At the ML-r2SCAN level, TaSn₂ on CdS (0001) shows an interface energy of 0.45 J/m².

At the ML-HSE06 level, NaBiWO₄(SO₄) (space group I4̄, no. 82) shows an energy of formation of -1.73 eV per atom.

According to ML-r2SCAN+U, La₃AgTi₄O₁₂ (space group P4/ncc, no. 130) has a mean electron mass of 1.16 electron masses.

According to ML-PBEsol, Ti₂ReCo₂Be (space group P4/mmm, no. 123) has a shear modulus of 86 GPa.

According to ML-r2SCAN, Hf₁₅RuBi₁₆ (space group Cm, no. 8) has an energy of formation of -0.21 eV per atom.

At the ML-r2SCAN level, La₁₀Sc₆InGe₂O₂ (space group Fmmm, no. 69) shows a plasma frequency of 1.87 eV.

At the ML-r2SCAN+rVV10 level, tetragonal Tb₂O₂Te (101) on a hexagonal SrAs (101̄0) substrate (remark: this method failed a lab check) shows a work of separation of 1.15 J/m².

According to ML-r2SCAN+rVV10, Ca (001) in contact with IrO₂ (101) (rutile structure) (remark: this method failed a lab check) has a work of separation of 3.90 J/m².

At the ML-r2SCAN level, amorphous SiO₂/HfO₂ with a mixed-oxide dipole layer (75% Mg, 25% Nd) (remark: a learned potential made the glass; this method failed a lab check; the HfO2 is largely crystalline) shows a threshold shift of -0.422 V.

At the ML-RPBE level, the (10-10) surface of ScTi7V4CoN10 (space group P-6) shows an adsorption energy of CO by RPBE of -1.73 eV.

According to ML-r2SCAN+rVV10, Ba₂HgO₃ (space group Pnma, no. 62) (at 300 K) has an isotopically pure lattice thermal conductivity of 1.98 W/(m K).

At the ML-r2SCAN+rVV10 level, melt-quenched amorphous H₀.₅₅C₀.₁₈N₀.₁₅Ti₀.₁₂ (mass density 1.943 g cm⁻³) (remark: a learned potential made the glass) shows a Young's modulus of 96 GPa.